Estimates from a network trained on simulations for real and hypothetical materials.

ML-r2SCAN with HSE06 band edges predicts that TiB in contact with AlP (001) (remark: this method failed a lab check) has a Schottky barrier to the conduction band of 0.56 eV.
ML-r2SCAN with HSE06 band edges gives Sc₅Si₃ in contact with AlGaN₂ (101̄0) (remark: this method failed a lab check) a Schottky barrier to the conduction band of 1.53 eV.
ML-r2SCAN with HSE06 band edges predicts that Ti₃Pd₅ in contact with CdTe (001) (remark: this method failed a lab check) has a Schottky barrier to the conduction band of 0.42 eV.
ML-r2SCAN with HSE06 band edges predicts that RhIn in contact with Ge (111) (remark: this method failed a lab check) has a Schottky barrier to the conduction band of 0.67 eV.
ML-r2SCAN with HSE06 band edges predicts that Pd₃Sn in contact with β-Ga₂O₃ (010) (remark: this method failed a lab check) has a Schottky barrier to the conduction band of 1.13 eV.
ML-r2SCAN with HSE06 band edges gives Ti2AlN on CdTe(001) (remark: this method failed a lab check) a Schottky barrier to the conduction band of 0.35 eV.
ML-r2SCAN with HSE06 band edges gives CrB in contact with GaP (110) (remark: this method failed a lab check) a Schottky barrier to the conduction band of 1.06 eV.
ML-r2SCAN with HSE06 band edges gives ScNi₂Ga in contact with AlGaN₂ (0001̄) (remark: this method failed a lab check) a Schottky barrier to the conduction band of 1.39 eV.
ML-r2SCAN with HSE06 band edges gives CoSb on AlN(0001) (remark: this method failed a lab check) a Schottky barrier to the conduction band of 2.00 eV.
ML-r2SCAN with HSE06 band edges predicts that Y₂Au in contact with AlGaAs₂ (110) (remark: this method failed a lab check) has a Schottky barrier to the conduction band of 0.65 eV.
ML-r2SCAN with HSE06 band edges gives ScRu on CdTe(110) (remark: this method failed a lab check) a Schottky barrier to the conduction band of -0.06 eV.
ML-r2SCAN with HSE06 band edges gives TaRu in contact with 6H-SiC (0001̄) (remark: this method failed a lab check) a Schottky barrier to the conduction band of 1.01 eV.